1. Na4Ni2Si3O10 (C2/c), at 300 K: ML-r2SCAN lattice thermal conductivity κ_pure of isotopically pure material 2.73 W/m·K
2. BeAl4Te7 (C2), at 300 K: ML-r²SCAN+rVV10 lattice thermal conductivity κ_pure of isotopically pure material 5.8 W/m·K
3. AlSbO4 (I41md), at 300 K: ML-r2SCAN lattice thermal conductivity κ_pure of isotopically pure material 30.6 W/m·K
4. triclinic potassium orthogermanate (K₄GeO₄) (P1̄), evaluated at temperature T = 300 K: ML-r2SCAN lattice thermal conductivity κ_pure of isotopically pure material 1.11 W/m·K
5. triclinic SrPbHf₂(BO₃)₄ (P1̄): ML-r2SCAN average LTC at room temperature excluding isotope scattering, from r2SCAN Boltzmann transport calculations 1.84 W/m·K
6. rhombohedral Cu₆Cd₃Sc₄S₁₂ (R3), temperature: 300: ML-r2SCAN average LTC at room temperature excluding isotope scattering, from r2SCAN Boltzmann transport calculations 1.36 W/m·K
7. orthorhombic Cd₃Ga₂S₆ (Fdd2), evaluated at temperature T = 300 K: ML-r²SCAN+rVV10 lattice thermal conductivity κ_pure of isotopically pure material 2.49 W/m·K
8. rhombohedral Ca₄CdF₁₀ (R3̄m), evaluated at temperature T = 300 K: ML-r2SCAN lattice thermal conductivity κ_pure of isotopically pure material 3.7 W/m·K
9. tetragonal NaNd₂MoO₆ (I4̄), evaluated at temperature T = 300 K: ML-r2SCAN lattice thermal conductivity κ_pure of isotopically pure material 2.90 W/m·K
10. tetragonal ordered Hg₀.₅Cd₀.₅Te (P4̄m2): ML-r2SCAN average LTC at room temperature excluding isotope scattering, from r2SCAN Boltzmann transport calculations 1.02 W/m·K
11. NaRuO3 (Imma), at 300 K: ML-r2SCAN lattice thermal conductivity κ_pure of isotopically pure material 6.6 W/m·K
12. ScNiBi (F-43m): ML-r²SCAN+rVV10 average LTC at room temperature excluding isotope scattering, from r2SCAN Boltzmann transport calculations 13.6 W/m·K
13. monoclinic ZnSeO₄·H₂O (C2/c), evaluated at temperature T = 300 K: ML-r2SCAN lattice thermal conductivity κ_pure of isotopically pure material 2.21 W/m·K
14. trigonal K₃AgCo₂Cl₈ (P3̄m1), evaluated at temperature T = 300 K: ML-r²SCAN+U+rVV10 lattice thermal conductivity κ_pure of isotopically pure material 0.45 W/m·K
15. Ca4BeGeP4 (P1), at 300 K: ML-r²SCAN+rVV10 lattice thermal conductivity κ_pure of isotopically pure material 3.8 W/m·K
16. tetragonal LuSmAgO₃Cl (P4/nmm), evaluated at temperature T = 300 K: ML-r2SCAN lattice thermal conductivity κ_pure of isotopically pure material 2.48 W/m·K
17. triclinic Mg₃Al₆Te₄SeS₇ (P1), evaluated at temperature T = 300 K: ML-r²SCAN+rVV10 lattice thermal conductivity κ_pure of isotopically pure material 5.9 W/m·K
18. triclinic Cs₆La₂Mg₃Zn₉As₁₂ (P1̄), evaluated at temperature T = 300 K: ML-r²SCAN+rVV10 lattice thermal conductivity κ_pure of isotopically pure material 1.13 W/m·K
19. tetragonal Ga₂SiTe (I4̄2d), temperature: 300: ML-r²SCAN+rVV10 average LTC at room temperature excluding isotope scattering, from r2SCAN Boltzmann transport calculations 13.1 W/m·K
20. hexagonal Li₂CaY₂MgF₁₂ (P6₃/mmc), evaluated at temperature T = 300 K: ML-r2SCAN lattice thermal conductivity κ_pure of isotopically pure material 2.96 W/m·K
21. cubic strontium yttrium niobate (Sr₂YNbO₆) (Fm3̄m), evaluated at temperature T = 300 K: ML-r2SCAN lattice thermal conductivity κ_pure of isotopically pure material 2.26 W/m·K
22. tetragonal KTlRe₂O₈ (I4̄), temperature: 300: ML-r²SCAN+rVV10 average LTC at room temperature excluding isotope scattering, from r2SCAN Boltzmann transport calculations 0.68 W/m·K
23. ZnP2N4 (R-3): ML-r2SCAN average LTC at room temperature excluding isotope scattering, from r2SCAN Boltzmann transport calculations 31.5 W/m·K
24. triclinic Ag₅CdCl₁₂ (P1̄): ML-r²SCAN+rVV10 average LTC at room temperature excluding isotope scattering, from r2SCAN Boltzmann transport calculations 0.87 W/m·K